Surrogate-model predictions for materials that may not exist.

ML-r2SCAN and r2SCAN+rVV10 predicts that monoclinic BiFe4SbSe9 [#15] has a sub-gap reflectivity R of 0.349.
ML-r²SCAN gives tetragonal Sn2Co10Mn5Sb [#139] a transport spin polarization P_t of 97 %.
ML-r2SCAN+rVV10 predicts that monoclinic Ge6H4CdN4S2 [#11] has a single-crystal elastic constant C66 of 20.6 GPa.
ML-r2SCAN+rVV10 gives Ba3EuI4F4 [P4mm] a m_e* (DOS) of 0.48 m0.